Machine-learning estimates, not calculations

When Rh(111) on ZrSi(111) (FeB structure) is calculated with ML-r2SCAN+rVV10 (remark: this method has passed no lab check, and failed one on pairs that react), the ideal work of separation is 4.4 J/m^2.

When a rhombohedral Bi4Se3(0001)/tetragonal Cu2ZnGeS4(110) junction is calculated with ML-r2SCAN+rVV10 (remark: this method failed a lab check: work of separation), the ideal work of separation is 0.4 J/m^2.